| Compound | Space group | Theory | Negative ratio of transverse to axial strain |
|---|---|---|---|
| Cu₂HgGeS₄ | Pmn2₁ | ML-r2SCAN | 0.329 |
| Y₂Al₂ZnCuGe₄ | C2/m | ML-r2SCAN | 0.301 |
| Sr₂Rh₄ZnSi₃ | P4̄m2 | ML-r2SCAN | 0.319 |
| InCl3 | Cmcm | ML-r2SCAN | 0.255 |